Machine-learning estimates, not calculations

Task: estimate the ML-predicted HSE06 result for a complex of sulfur in place of one nitrogen atom and an extra, interstitial carbon atom in wurtzite AlN.
Answer: binding energy with the Fermi level at the valence band's top -2.18 eV

Q: What does surrogate HSE06 give for Al in place of one In atom next to a Fe_Zn substitution in InGaZnO4 (P2/m) (an ordered alloy)?
A: The defect-pair binding energy for Al_In(0) + Fe_Zn(+1) → Al_In–Fe_Zn(+1) is 0.04 eV.

Task: estimate the ML-predicted HSE06 result for the In_Si-Y_Hf complex in hafnon (HfSiO4).
Answer: binding energy (positive if they attract) (In_Si(0) + Y_Hf(-1) → In_Si–Y_Hf(-1)) 0.08 eV

Task: estimate the estimated HSE06 result for Ge in place of one Hf atom next to Y substituting for Hf in Hf0.5Zr0.5O2 in hafnia's polar orthorhombic form, with Hf and Zr in alternate (001) planes.
Answer: binding energy (positive if they attract) (Ge_Hf(0) + Y_Hf(-1) → Ge_Hf–Y_Hf(-1)) 0.19 eV